Estimates for ideal, clean interfaces

Within ML-r2SCAN+rVV10, Sr(001)/YOF(0001) (rhombohedral oxyfluoride type) (remark: this method failed a lab check: a work of adhesion's change between two substrates) is found to have a W$_{sep}$ of 0.51 J m-2.

Within ML-r2SCAN+rVV10, fcc Pd(100) on top of cubic AlAs(100) (remark: this method failed a lab check: work of separation) is found to have a W$_{sep}$ of 3.6 J m-2.

Within ML-r2SCAN+rVV10, C15 ScNi$_2$(110) on top of hexagonal NbAu$_2$(10$\bar{1}$0) is found to have a W$_{sep}$ of 4.4 J m-2.

tetragonal K$_2$HgO$_2$(001) on top of trigonal AgScSe$_2$(10$\bar{1}$4) was studied in ML-r2SCAN+rVV10, where its W$_{sep}$ equals 0.27 J m-2.

Within ML-r2SCAN+rVV10, P-3m1 Ag2F(10-10) on Fm-3m NaCl(110) (remark: this method failed a lab check: work of separation) is found to have a W$_{sep}$ of 1 J m-2.

Within ML-r2SCAN+rVV10, fcc Au(100) on top of tetragonal V$_3$B$_2$(100) is found to have a W$_{sep}$ of 4.06 J m-2.

I-42m Cu2CdSiTe4(110) on P212121 BaSiO3(001) was studied in ML-r2SCAN+rVV10, where its W$_{sep}$ equals 0.4 J m-2.

Within ML-r2SCAN+rVV10, tetragonal RbN$_3$(001) on top of tetragonal CdZnTe$_2$(112) [zincblende (110)] is found to have a W$_{sep}$ of 0.46 J m-2.